Surrogate-model predictions for possibly hypothetical materials

[ML-r²SCAN, quasi-harmonic to first order] AlRu2Zn2 [I4/mmm, No. 139]: mean linear thermal expansion coefficient at 300 K from r2SCAN = 10 ppm/°C